Formula & Symmetry & System & Functional & Result \\
\hline
GaCdAgTe3 & No. 8 & - & ML-r2SCAN+rVV10 & isotropic average of the lattice thermal conductivity tensor at 300 K without isotopic disorder (phonon Boltzmann equation, r2SCAN meta-GGA) 1.65 W/mK \\
In3TlS5 & No. 12 & at a temperature of 300 K & ML-r2SCAN meta-GGA & isotope-pure lattice thermal conductivity (LTC) 0.62 W/mK \\
SrGa2Se4O12 & No. 2 & at a temperature of 300 K & ML-r2SCAN meta-GGA & isotope-pure lattice thermal conductivity (LTC) 2.34 W/mK \\
Mg4Te3Se & No. 160 & at a temperature of 300 K & ML-r2SCAN+rVV10 & isotope-pure lattice thermal conductivity (LTC) 9.9 W/mK \\
Y2IBr2Cl3 & No. 174 & - & ML-r2SCAN meta-GGA & isotropic average of the lattice thermal conductivity tensor at 300 K without isotopic disorder (phonon Boltzmann equation, r2SCAN meta-GGA) 0.94 W/mK \\
CaBaOTe & No. 156 & temperature: 300 & ML-r2SCAN meta-GGA & isotropic average of the lattice thermal conductivity tensor at 300 K without isotopic disorder (phonon Boltzmann equation, r2SCAN meta-GGA) 3.4 W/mK \\
Ba2TeBr2 & No. 164 & - & ML-r2SCAN+rVV10 & isotropic average of the lattice thermal conductivity tensor at 300 K without isotopic disorder (phonon Boltzmann equation, r2SCAN meta-GGA) 1.98 W/mK \\
WNbTiBi5O15 & No. 5 & at a temperature of 300 K & ML-r2SCAN meta-GGA & isotope-pure lattice thermal conductivity (LTC) 1.24 W/mK \\